Estimates for ideal, clean interfaces

According to ML-estimated r²SCAN+rVV10, Ti2GaN(0001) (P63/mmc)/Nb3Sn(111) (Pm-3n) has a separation work of 3.85 J/m2.
According to ML-estimated r²SCAN+rVV10, Ta2N(0001) (P-31m)/Ti2AlC(0001) (P63/mmc) has a separation work of 6.37 J/m2.
At the ML-estimated r²SCAN+rVV10 level, ScPd3(111) (Pm-3m)/Sr3V2O8(0001) (R-3m) (remark: this method failed a lab check: work of separation) shows a separation work of 1.27 J/m2.
At the ML-estimated r²SCAN+rVV10 level, HgF2(111) (Fm-3m)/ZrCl2(0001) (R3m) shows a separation work of 0.46 J/m2.
At the ML-estimated r²SCAN+rVV10 level, CoSi(100) (P213)/PmPo(100) (Fm-3m) shows a separation work of 2.2 J/m2.
At the ML-estimated r²SCAN+rVV10 level, CaCN2(01-12) (R-3m)/LiB3O5(100) (Pna21) shows a separation work of 1.07 J/m2.
According to ML-estimated r²SCAN+rVV10, DyCl3(010) (Cmcm)/CdS(110) (F-43m) has a separation work of 0.21 J/m2.
According to ML-estimated r²SCAN+rVV10, Pt3Ge2(001) (Pnma)/YSi(010) (Cmcm) has a separation work of 2.43 J/m2.
According to ML-estimated r²SCAN+rVV10, a film of Pb(111) on Si2N2O(110) (sinoite type) (remark: this method failed its lab check) has an ideal work of separation (W_sep) of 0.86 J/m2.
According to ML-estimated r²SCAN+rVV10, P-6m2 MoP(10-10) on P4/mmm Sr2Nb5O9(001) has a separation work of 1.67 J/m2.
According to ML-estimated r²SCAN+rVV10, AuSn(10-11) (P63/mmc)/Ba2ZrO4(001) (I4/mmm) (remark: this method failed a lab check: work of separation) has a separation work of 0.93 J/m2.
According to ML-estimated r²SCAN+rVV10, Ta(110) (Im-3m)/BaAg5(10-10) (P6/mmm) has a separation work of 2.72 J/m2.
According to ML-estimated r²SCAN+rVV10, MnIr(110) (P4/mmm)/Nb(100) (Im-3m) has a separation work of 4.35 J/m2.
According to ML-estimated r²SCAN+rVV10, I-42d ZnSiAs2(101) on Pnma BiCuS2(001) has a separation work of 0.37 J/m2.
At the ML-estimated r²SCAN+rVV10 level, MgPd(100) (Pm-3m)/ZrB12(111) (Fm-3m) shows a separation work of 3.4 J/m2.
At the ML-estimated r²SCAN+rVV10 level, MoO2(010) (P21/c)/LaSb(100) (Fm-3m) shows a separation work of 1.24 J/m2.